A machine-learned model estimated all of the following values to approximate the stated functional; they are not calculations or measurements. Some random noise has been added.

The table lists the ML-estimated HSE06 pair stabilization energy (energy saved by combining two neutral defects into a neutral complex) for the C_P substitutional defect and one Hf atom in an interstitial position side by side in InP (F-43m) as about 2.0 eV.
Going by ML-estimated HSE06, the binding energy (cost of moving the two defects far apart, all species neutral) for the first-neighbour pair formed by a single Mg atom replacing Si and the B_Si substitutional defect in silicon should be 1.00 eV.
According to ML-estimated r2SCAN+rVV10, the relaxed film-substrate work of separation for Ru(0001) on tugarinovite-type MoO2(100) with a sheet density of 1.1e15 F atoms per cm² trapped beneath the film (remark: this method has passed no lab check, and failed one on pairs that react) equals about 1.50 J/m2.
System: a complex of a substitutional F atom and a substitutional Au atom at nearest-neighbour separation in germanium; functional: ML-estimated HSE06; defect-pair binding energy (all species neutral, positive for attraction): 1.3 eV.
The ML-estimated HSE06 defect binding energy (pair and separate parts all uncharged, positive means bound) for an extra Zn atom between lattice sites and one Co atom in an interstitial position in adjacent positions in the SiGe, ordered as zinc blende (the real alloy is random) lattice is about 1.0 eV.
Method: ML-estimated HSE06; property: pair binding energy (neutral charge states, negative if unbound); structure: Bi occupying one Zn site adjacent to the Zn_i defect in wurtzite ZnO; value: 0.0 eV.
If you need the segregation energy (energy change on moving the dopant from inside the semiconductor to its most stable interface site) for a single F interstitial in the interfacial region of Hf5Ge3/SiGe(110) (remark: an idealized interface), ML-estimated r2SCAN gives -1.3 eV.
The relaxed work of adhesion for Sn(100) deposited over 6.2e14 atoms/cm² of S on rhombohedral trifluoride-type AlF3(01-12) (remark: not checked against measurements), according to ML-estimated r2SCAN, is about 0.4 J/m².
When a substitutional Mg atom in the interfacial region of Ni (fcc)/Si(001) (remark: an idealized interface) is treated with ML-estimated r2SCAN, the interface segregation energy (lowest-energy interface site minus semiconductor bulk site) is -4.0 eV.
